{"formula": "InAs₁₋ₓPₓ (x = 0.625)–Si heterointerface, coherently strained to (110)-oriented Hg₀.₀₆₂₅Zn₀.₉₃₇₅S", "xc": "ML-HSE06 with spin–orbit coupling", "remark": "this method failed a lab check", "VBO (InAs₀.₃₇₅P₀.₆₂₅ relative to Si) [eV]": 0.5}
{"formula": "GaAs0.1875Sb0.8125/Al0.875Ga0.125Sb on GaAs(110)", "xc": "ML-HSE06 with spin–orbit coupling", "remark": "this method failed a lab check", "VBO (GaAs₀.₁₈₇₅Sb₀.₈₁₂₅ relative to Al₀.₈₇₅Ga₀.₁₂₅Sb) [eV]": 0.2}
{"formula": "Al0.25Ga0.75As0.8125P0.1875/Hg0.3125Zn0.6875S on GaAs(110)", "xc": "ML-HSE06 with spin–orbit coupling", "remark": "this method failed a lab check", "VBO (Al₀.₂₅Ga₀.₇₅As₀.₈₁₂₅P₀.₁₈₇₅ relative to Hg₀.₃₁₂₅Zn₀.₆₈₇₅S) [eV]": 1.0}
{"formula": "In₀.₃₁₂₅Al₀.₆₈₇₅As₀.₁₈₇₅Sb₀.₈₁₂₅–InAs₁₋ₓPₓ (x = 0.8125) heterointerface, coherently strained to (001)-oriented InAs", "xc": "ML-HSE06 with spin–orbit coupling", "remark": "this method failed a lab check", "VBO (In₀.₃₁₂₅Al₀.₆₈₇₅As₀.₁₈₇₅Sb₀.₈₁₂₅ relative to InAs₀.₁₈₇₅P₀.₈₁₂₅) [eV]": 0.5}
{"formula": "HgₓZn₁₋ₓTe (x = 0.4375)–Hg₀.₁₂₅Mg₀.₈₇₅Se₀.₃₇₅Te₀.₆₂₅ heterointerface, coherently strained to (001)-oriented MgSe₀.₃₇₅Te₀.₆₂₅", "xc": "ML-HSE06 with spin–orbit coupling", "remark": "this method failed a lab check", "VBO (Hg₀.₄₃₇₅Zn₀.₅₆₂₅Te relative to Hg₀.₁₂₅Mg₀.₈₇₅Se₀.₃₇₅Te₀.₆₂₅) [eV]": 0.9}
{"formula": "GaAs₁₋ₓSbₓ (x = 0.625)–In₀.₃₇₅Al₀.₃₁₂₅Ga₀.₃₁₂₅As heterointerface, coherently strained to (001)-oriented InP", "xc": "ML-HSE06 with spin–orbit coupling", "remark": "this method failed a lab check", "VBO (GaAs₀.₃₇₅Sb₀.₆₂₅ relative to In₀.₃₇₅Al₀.₃₁₂₅Ga₀.₃₁₂₅As) [eV]": 0.6}
{"formula": "Al0.6875Ga0.3125N/AlAs on GaN(0001)", "xc": "ML-HSE06 with spin–orbit coupling", "remark": "this method failed a lab check", "VBO (Al₀.₆₈₇₅Ga₀.₃₁₂₅N relative to AlAs) [eV]": -0.9}
{"formula": "In₀.₆₈₇₅Ga₀.₃₁₂₅As₀.₅₆₂₅P₀.₄₃₇₅–Hg₀.₅Cd₀.₅S₀.₉₃₇₅Se₀.₀₆₂₅ heterointerface, coherently strained to (001)-oriented InP", "xc": "ML-HSE06 with spin–orbit coupling", "remark": "this method failed a lab check", "VBO (In₀.₆₈₇₅Ga₀.₃₁₂₅As₀.₅₆₂₅P₀.₄₃₇₅ relative to Hg₀.₅Cd₀.₅S₀.₉₃₇₅Se₀.₀₆₂₅) [eV]": 0.7}